Estimated by a model fitted to DFT

Formula, Method, Remark, Result
cubic PdCu3(100) on top of orthorhombic La3TaO7(001), ML-estimated r2SCAN+rVV10, this method failed a lab check: work of separation, work of separation per unit area 1.13 J m-2
CsCl-type YbPd(110) on top of monoclinic GdNbO4(110), ML-estimated r2SCAN+rVV10, this method failed a lab check: work of separation, work of separation per unit area 1.73 J m-2
monoclinic Ta6S(100) on top of antifluorite Na2Te(110), ML-estimated r2SCAN+rVV10, this method failed a lab check: work of separation, work of separation per unit area 0.97 J m-2
monoclinic CuAl(11-2) on top of CsCl-type TiRe(100), ML-estimated r2SCAN+rVV10, -, work of separation per unit area 4.35 J m-2
rhombohedral Ti8C5(01-12) on top of cubic ZnGa2O4(110), ML-estimated r2SCAN+rVV10, this method failed a lab check: work of separation, work of separation per unit area 2.55 J m-2
TiSi2(010) (Cmcm) on top of α-GaF3(01-12), ML-estimated r2SCAN+rVV10, this method failed a lab check: work of separation, work of separation per unit area 1.54 J m-2
rhombohedral PtTe(0001) on top of ζ-Fe2N-type W2C(010), ML-estimated r2SCAN+rVV10, -, work of separation per unit area 2.21 J m-2
tetragonal Nb3Si2(111) on top of orthorhombic ScGe2(010), ML-estimated r2SCAN+rVV10, -, work of separation per unit area 3.36 J m-2
cubic LaNi2(100) on top of cubic V3Sb(110), ML-estimated r2SCAN+rVV10, -, work of separation per unit area 3.9 J m-2
cubic SrPd2(111) on top of D019 Ti3Al(10-10), ML-estimated r2SCAN+rVV10, -, work of separation per unit area 2.62 J m-2
B2 LiTl(110) on top of cubic perovskite RbGeI3(110), ML-estimated r2SCAN+rVV10, this method failed a lab check: work of separation, work of separation per unit area 0.42 J m-2
cubic TiIr3(100) on top of cubic ScPtSb(100), ML-estimated r2SCAN+rVV10, this method failed a lab check: work of separation, work of separation per unit area 3.3 J m-2
orthorhombic Cu3Sn(001) on top of rhombohedral MgAl2Se4(0001), ML-estimated r2SCAN+rVV10, this method failed a lab check: work of separation, work of separation per unit area 0.27 J m-2
I41md NbP(101) on R-3m KHoS2(0001), ML-estimated r2SCAN+rVV10, this method failed a lab check: work of separation, work of separation per unit area 0.36 J m-2
W(110)/O-terminated delafossite-type PtCoO2(0001) interface, ML-estimated r2SCAN+rVV10, "this method has passed no lab check, and failed one on pairs that react", interface separation energy 4.21 J m-2
hexagonal FeSn(20-21) on top of hexagonal Re(10-11), ML-estimated r2SCAN+rVV10, -, work of separation per unit area 3.94 J m-2
Cmcm InI(010) on P3121 GeO2(10-11), ML-estimated r2SCAN+rVV10, -, work of separation per unit area 0.82 J m-2
face-centered cubic Ni(111) on top of anti-ThCr2Si2-type Gd2BiO2(101), ML-estimated r2SCAN+rVV10, -, work of separation per unit area 1.89 J m-2
tetragonal AgInSe2(110) on top of orthorhombic LaLuO3(100), ML-estimated r2SCAN+rVV10, -, work of separation per unit area 1.07 J m-2
monoclinic Cu6Sn5(100) on top of orthorhombic CsS(101), ML-estimated r2SCAN+rVV10, this method failed a lab check: work of separation, work of separation per unit area 0.83 J m-2
cubic Ge(110) on top of orthorhombic LaFeO3(100), ML-estimated r2SCAN+rVV10, -, work of separation per unit area 1.58 J m-2
rhombohedral Sb2Te3(0001) on top of orthorhombic Cu2CdGeS4(010), ML-estimated r2SCAN+rVV10, -, work of separation per unit area 0.29 J m-2
Immm Nb3B4(101) on P63/mmc Mg(10-10), ML-estimated r2SCAN+rVV10, -, work of separation per unit area 3.02 J m-2
hexagonal Na3As(0001) on top of cubic GaSb(111)A, ML-estimated r2SCAN+rVV10, -, work of separation per unit area 0.71 J m-2
Fm-3m Au(110) on R3m CsGeI3(11-20), ML-estimated r2SCAN+rVV10, this method failed a lab check: work of separation, work of separation per unit area 0.63 J m-2
cubic Ag2O(110) on top of C54 RuAl2(111), ML-estimated r2SCAN+rVV10, -, work of separation per unit area 3.76 J m-2
cubic NaCl(100) on top of cubic MnSe(100), ML-estimated r2SCAN+rVV10, -, work of separation per unit area 0.68 J m-2
orthorhombic CrB(010) on top of hexagonal YB2(11-20), ML-estimated r2SCAN+rVV10, -, work of separation per unit area 3.94 J m-2
orthorhombic LaLuO3(001) on top of tetragonal SnF4(001), ML-estimated r2SCAN+rVV10, -, work of separation per unit area 0.95 J m-2
hexagonal Ti2AlC(0001) on top of cubic SrO(100), ML-estimated r2SCAN+rVV10, this method failed a lab check: work of separation, work of separation per unit area 0.85 J m-2
orthorhombic IrGe(001) on top of orthorhombic Ca2Ga2O5(010), ML-estimated r2SCAN+rVV10, this method failed a lab check: work of separation, work of separation per unit area 1.58 J m-2
cubic PdCu3(110) on top of tetragonal SnO2(101), ML-estimated r2SCAN+rVV10, this method failed a lab check: work of separation, work of separation per unit area 1.89 J m-2